Surrogate-model predictions for real and hypothetical materials:

Within ML-r²SCAN+U, Bi₁₄Mg₃Ni₅As₂O₄₈ (#65) is found to have a formation energy per atom of -1.23 eV/atom. melt-quenched amorphous Ga₁₀Ge₃₂Se₅₂S₆ was studied in an ML model of a learned potential, where its density equals 4.44 g/cm3. The (001) surface of Al2C2BrN4Cl (P21/m) was studied in ML-r2SCAN, where its VBM depth below vacuum equals 7.06 eV. Within ML-r²SCAN+rVV10, Tl₁₀Hg₃Br₁₆ (#87) is found to have a formation energy per atom of -0.83 eV/atom.